Surrogate-model predictions

Calculations on Ag on Si's site next to W on Si's site in Si2N2O (space group Cmc21) with estimated DFT-HSE06 yield an E$_{bind}$ for neutral defects (positive means attraction) of 4.29 eV.

With estimated DFT-HSE06, we obtain for the Ni–vacancy pair moving on the B sublattice in zincblende BAs (neutral) a migration barrier of 3.56 eV.

With ML-estimated DFT-HSE06, we obtain for the complex formed by a Be substitutional on Ca and a Sr substitutional on Ca in fluorite CaF$_2$ (remark: shallow levels aren't counted) a trap level E$_t$ − E$_v$ (-1/-2) of 8.76 eV.

Calculations on Cd diffusing interstitially in monoclinic HfO$_2$ (neutral) with ML-predicted DFT-r2SCAN yield a migration barrier of 2.19 eV.

Calculations on the complex formed by a K substitutional on Ga and a S substitutional on As in GaAs with ML-estimated DFT-HSE06 (remark: shallow levels aren't counted) yield a trap level E$_t$ − E$_v$ (0/-1) of 0.29 eV.

Calculations on the P–vacancy pair moving on the O sublattice in rutile TiO$_2$ (-1 charge state) with ML-predicted DFT-r2SCAN yield a migration barrier of 2.5 eV.

With surrogate DFT-HSE06, we obtain for the complex formed by Sc at a substitutional site and Sn at a substitutional site in Si (remark: shallow levels aren't counted) a trap depth E$_c$ − E$_t$ (+1/0) of 0.86 eV.

Calculations on Pt diffusing interstitially in zincblende BN (neutral) with ML-predicted DFT-r2SCAN yield a migration barrier of 1.78 eV.

Calculations on B on Zr's site next to S on O's site in HfZrO4 (space group Pc) (an ordered alloy) with estimated DFT-HSE06 (remark: shallow levels aren't counted) yield a trap level E$_t$ − E$_v$ (+5/+3) of 1.37 eV.

Calculations on the complex formed by a Hf substitutional on Mo and interstitial Mo in molybdenite (MoS$_2$) (space group P6$_3$/mmc, no. 194) with estimated DFT-HSE06 yield an E$_{bind}$ for neutral defects (positive means attraction) of 3.52 eV.

Calculations on the complex formed by a B substitutional on Ga and a Br substitutional on O in monoclinic Ga$_2$O$_3$ with estimated DFT-HSE06 yield an E$_{bind}$ for neutral defects (positive means attraction) of 0.85 eV.

With ML-estimated DFT-HSE06, we obtain for the complex formed by a Na substitutional on Al and a Se substitutional on O in corundum (Al$_2$O$_3$) (remark: shallow levels aren't counted) a trap level E$_t$ − E$_v$ (+3/+2) of 0.77 eV.

With ML-DFT-r2SCAN, we obtain for Ni migration by the interstitial mechanism in InP (space group F-43m) (zinc-blende, charge 0) a migration barrier of 0.76 eV.

With ML-predicted DFT-r2SCAN, we obtain for Fe diffusing interstitially in ordered crystalline ZnGaInO$_4$ (neutral) a migration barrier of 0.48 eV.

With ML-DFT-HSE06, we obtain for the complex formed by an As substitutional on N and a Nb substitutional on Al in AlN an E$_{bind}$ for As$_\text{N}^{0}$ + Nb$_\text{Al}^{+1}$ → (As$_\text{N}$–Nb$_\text{Al}$)$^{+1}$ (positive means attraction) of 0.65 eV.

Calculations on the Au–vacancy pair moving on the Si sublattice in 4H-SiC (+1 charge state) with ML-estimated DFT-r2SCAN yield a migration barrier of 4.38 eV.